Machine-learning estimates, not calculations

estimated r2SCAN+rVV10 gives tetragonal MnF₂(100)/orthorhombic Ca₃SiO(001) a work of separation of 1.68 J/m².
estimated r2SCAN+rVV10 gives orthorhombic Y₄C₅(010)/MoSi2-type TaNi₂(112) a work of separation of 3.56 J/m².